Learned estimates of DFT results for materials that may not exist (not simulated directly).

Ba3Ga8LaP4Si4 [Imm2, No. 44] was studied in ML-DFT (r2SCAN), where its bulk modulus B equals 63 GPa.

Within ML-DFT (r2SCAN), Ni2PdTi3 [P4/mmm, No. 123] is found to have a bulk modulus B of 165 GPa.

As3Te2Zn [P6_3/mmc, No. 194] was studied in ML-DFT (r2SCAN), where its bulk modulus B equals 29 GPa.

GaPb2Pd28Pt [P4/mmm, No. 123] was studied in ML-DFT (r2SCAN), where its bulk modulus B equals 174 GPa.

Br8Mn3Pb [R-3m, No. 166] was studied in ML-r2SCAN+U+rVV10, where its bulk modulus B equals 20 GPa.

Within ML-DFT (r2SCAN), Co8Mg4Tb7Zr [P4/mbm, No. 127] is found to have a bulk modulus B of 65 GPa.

C16H12N2NiS5 [P-1, No. 2] was studied in ML-r2SCAN+rVV10, where its bulk modulus B equals 14 GPa.

BaZn11CuPd6Pt9 [F-43m] was studied in ML-DFT (r2SCAN), where its bulk modulus B equals 159 GPa.

Within ML-DFT (r2SCAN), Be6F12I4Si [I-43m, No. 217] is found to have a bulk modulus B of 26 GPa.

Be3PbB2 [P4/mmm] was studied in ML-DFT (r2SCAN), where its bulk modulus B equals 100 GPa.

CuIr2Mg12Ru15 [R-3m, No. 166] was studied in ML-DFT (r2SCAN), where its bulk modulus B equals 156 GPa.

Within ML-DFT (r2SCAN), AsBeCdO2Se2Tl [P-4m2, No. 115] is found to have a bulk modulus B of 43 GPa.

CsCuSe4 [P2_12_12_1, No. 19] was studied in ML-r2SCAN+rVV10, where its bulk modulus B equals 20 GPa.

In7O48ScW12 [P2_1/c, No. 14] was studied in ML-DFT (r2SCAN), where its bulk modulus B equals 35 GPa.

LaO3S4 [Cmmm, No. 65] was studied in ML-r2SCAN+rVV10, where its bulk modulus B equals 49 GPa.

Within ML-DFT (r2SCAN), Al2CuN4Nb [Pnna, No. 52] is found to have a bulk modulus B of 198 GPa.

C14H16CdCa2O6Tc [C2/c, No. 15] was studied in ML-r2SCAN+rVV10, where its bulk modulus B equals 24 GPa.

Ru3Si4 [Pnma, No. 62] was studied in ML-DFT (r2SCAN), where its bulk modulus B equals 218 GPa.

BaBiPt [Pnma, No. 62] was studied in ML-r2SCAN+rVV10, where its bulk modulus B equals 63 GPa.

Within ML-DFT (r2SCAN), CaGaMnZn2 [Imm2, No. 44] is found to have a bulk modulus B of 62 GPa.

Within ML-r2SCAN+rVV10, PdZnIn [Cmcm] is found to have a bulk modulus B of 116 GPa.

Within ML-DFT (r2SCAN), Al6LaNi [P4/mmm, No. 123] is found to have a bulk modulus B of 91 GPa.

Within ML-DFT (r2SCAN), Fr2Na3LiScBeF11 [P-1] is found to have a bulk modulus B of 36 GPa.

Mg14MnNiO16 [P1, No. 1] was studied in ML-r2SCAN+U, where its bulk modulus B equals 169 GPa.

CaMoTeO6 [P-421m] was studied in ML-DFT (r2SCAN), where its bulk modulus B equals 54 GPa.

Within ML-DFT (r2SCAN), B3CsO7Si [Pna2_1, No. 33] is found to have a bulk modulus B of 32 GPa.

Ca3O7Te2 [C2/c, No. 15] was studied in ML-DFT (r2SCAN), where its bulk modulus B equals 53 GPa.

Within ML-DFT (r2SCAN), Ba2NaNb4O12 [P4/mmm, No. 123] is found to have a bulk modulus B of 190 GPa.

Within ML-DFT (r2SCAN), Li2V2SnPbO8 [P21/m] is found to have a bulk modulus B of 92 GPa.

BiCoMgO9Sr2U [P-1, No. 2] was studied in ML-r2SCAN+rVV10, where its bulk modulus B equals 109 GPa.

Within ML-DFT (r2SCAN), AlLa2Si [Amm2, No. 38] is found to have a bulk modulus B of 57 GPa.

Within ML-DFT (r2SCAN), MnO6RhSc [P312, No. 149] is found to have a bulk modulus B of 194 GPa.